- NdTiNbO₆ [C2/m]: ML-r²SCAN effective mass of electrons 4.3 mₑ
- BL Pb₅Se₂I₆: ML-r2SCAN+rVV10 (remark: this method failed a lab check) work of separation 0.219 J/m^2
- Ba₁₁Y₇Zr₃Fe₇O₃₈ [P2₁/c]: ML-r²SCAN static dielectric constant 27.0
- BaYAuTe₃ [Cmcm]: ML-r2SCAN+rVV10 predicted band-gap energy 0.87 eV
- K₂NaY₂(AsO₄)₃ [I4₁/acd], substitutional Ca on the Y site (Ca_Y): an ML model of the study of a defect (r2SCAN, against HSE06's band edges, with one trapped carrier's self-interaction removed) (remark: further charges may be stable) defect formation enthalpy at mid-gap EF under the growth conditions most favourable to the defect 0.32 eV
- Na₂ThTe₃ (102) surface [Fddd]: ML-r2SCAN+rVV10 E_surf 0.45 J/m^2
- BaₓPb₁₋ₓHfO₃ (x = 0.5)/La₀.₅Bi₀.₅Al₀.₂₅Sc₀.₇₅O₃ interface, (001) orientation, at the in-plane lattice constant of KTa₀.₂₅Nb₀.₇₅O₃: an ML model of a dielectric-dependent hybrid + SOC (remark: this method failed a lab check) valence band lineup (Ba₀.₅Pb₀.₅HfO₃ measured from La₀.₅Bi₀.₅Al₀.₂₅Sc₀.₇₅O₃) -0.29 eV
- amorphous Ge53Te19Se28: ML-r2SCAN+rVV10 (remark: a learned potential made the glass) formation energy per atom (E_form) -0.02 eV per atom